{"formula": "Ba2Mn2VBiSO11", "sg": "P1", "xc": "ML-r2SCAN", "static dielectric constant ε0": 15}
{"formula": "C8H36N4O16P4", "sg": "P-1", "xc": "ML-r2SCAN", "static dielectric constant ε0": 4.6}
{"formula": "BaGa8Te2Se11", "sg": "P-1", "xc": "ML-r2SCAN and r2SCAN+rVV10", "static dielectric constant ε0": 12}
{"formula": "NaNiPO4", "sg": "Pnma", "xc": "ML-r2SCAN+U and HSE06", "static dielectric constant ε0": 7}
{"formula": "Y3SbO7", "sg": "P-1", "xc": "ML-r2SCAN", "static dielectric constant ε0": 19}
{"formula": "MnZnO2", "sg": "Cm", "xc": "ML-HSE06", "static dielectric constant ε0": 9}
{"formula": "La2Cd(SO4)2", "sg": "C2/c", "xc": "ML-r2SCAN", "static dielectric constant ε0": 15}
{"formula": "Ba3Si4Te", "sg": "Pnma", "xc": "ML-r2SCAN and PBEsol+U", "static dielectric constant ε0": 17}
{"formula": "Hg3BeSe4", "sg": "P213", "xc": "ML-r2SCAN and r2SCAN+rVV10", "static dielectric constant ε0": 21}
{"formula": "NbOBr3 (niobium oxytribromide)", "sg": "I4_1/a", "xc": "ML-r2SCAN and r2SCAN+rVV10", "static dielectric constant ε0": 8}
{"formula": "YCd2SbO6", "sg": "R3", "xc": "ML-r2SCAN and HSE06", "static dielectric constant ε0": 15}
{"formula": "LiCuAlBS4", "sg": "Pc", "xc": "ML-PBEsol", "static dielectric constant ε0": 8}
{"formula": "BaAl2S4 (barium thioaluminate)", "sg": "Pmmn", "xc": "ML-r2SCAN and HSE06", "static dielectric constant ε0": 8}
{"formula": "Sn2NbMnO8", "sg": "I-42m", "xc": "ML-HSE06", "static dielectric constant ε0": 30}
{"formula": "LiGa2Al3O8", "sg": "P4_332", "xc": "ML-r2SCAN+U, with HSE06's ε∞", "static dielectric constant ε0": 9}
{"formula": "HgMnB4S8", "sg": "C2", "xc": "ML-r2SCAN and HSE06", "static dielectric constant ε0": 10}
{"formula": "TlGa9Au2O18", "sg": "P2_1/c", "xc": "ML-r2SCAN", "static dielectric constant ε0": 13}
{"formula": "FrGdO2", "sg": "P6_3/mmc", "xc": "ML-HSE06", "static dielectric constant ε0": 19}
{"formula": "ScAlSe3", "sg": "Ama2", "xc": "ML-r2SCAN and r2SCAN+rVV10", "static dielectric constant ε0": 10}
{"formula": "GaIn2P3", "sg": "Cc", "xc": "ML-r2SCANh", "static dielectric constant ε0": 12}
{"formula": "HgGa2Se4 (mercury gallium selenide)", "sg": "I-42m", "xc": "ML-r2SCAN+rVV10", "static dielectric constant ε0": 12}
{"formula": "Na3Tb2BiPd6O12", "sg": "P2_12_12_1", "xc": "ML-r2SCAN", "static dielectric constant ε0": 15}
{"formula": "MgS2O6F2 (magnesium fluorosulfate)", "sg": "P-43n", "xc": "ML-r2SCAN and r2SCAN+rVV10", "static dielectric constant ε0": 3.8}
{"formula": "RbSeH·H2O", "sg": "Cmc2_1", "xc": "ML-r2SCAN", "static dielectric constant ε0": 6.2}